Estimates, from a fitted model

# ML-estimated static relative permittivity
C6 O6 Ru2 S1: 4.9
MgHfP2O8: 8
PbSn0.83Ti0.17O3: 110
Al0.85In0.15N: 10
Cl2 H16 O16 Zn1: 5.5
Cd1 F3 Li1: 11
Ge1 K2 O3: 7.1
Br11 Sc1 Zr2: 7.2
H2 O2 Sr1: 8
Ba1 S5 Zr2: 26
GdSnO3: 17
Zr0.96Cd0.04O2: 24
As1 Cu1 K1 O4: 7.1
Ge0.92Sn0.08Se: 28
Ca4 Nd1 O10 Sc3 (#8): 19
KMg0.2Zn0.8F3: 8
SrCo0.92Al0.064B0.096Si1.92O6: 8
Cs2 Fe2 Na4 O5: 11
Ag1 Pr1 Se2: 19
La1 O12 P3 Sr3: 10
Ga1 O4 Ti1: 20
La1 Na1 O2: 19
Ba2 I2 S1: 9
BaTi(GeO3)3: 12